# ML estimates for known or invented materials

| Formula | Functional | Remark | Work of separation (WoS) [J/m²] |
|---|---|---|---|
| I41/amd MoB(001) on R-3 Y6WO12(11-20) | ML-r²SCAN+rVV10 | this method failed a lab check | 1.0 |
| Pnma Cd2GeAs4(001) on P-6m2 InSe(0001) | ML-r²SCAN+rVV10 | this method failed a lab check | 0.2 |
| Fm-3m LiF(100) on I4/mmm Ba2ZrS4(101) | ML-r²SCAN+rVV10 | this method failed a lab check | 0.4 |
| NbIr(110) (P4/mmm)/Zr(10-10) (P63/mmc) junction | ML-r²SCAN+rVV10 | this method failed a lab check | 4.7 |
| Pt(111) (Fm-3m)/CdS(111)A (F-43m) junction, lattice match 2 | ML-r²SCAN+rVV10 | this method failed a lab check | 1.9 |
| RbTmO2(10-14) (R-3m)/ZnS(110) (F-43m) junction | ML-r²SCAN+rVV10 | this method failed a lab check | 0.7 |
| PbI2(0001) (P63mc) [4H polytype]/La2SiO5(010) (P21/c) junction | ML-r²SCAN+rVV10 | this method failed a lab check | 0.3 |
| Re(0001) (P63/mmc)/HfSiO4(110) (I41/amd) junction, lattice match 2 | ML-r²SCAN+rVV10 | this method failed a lab check | 1.4 |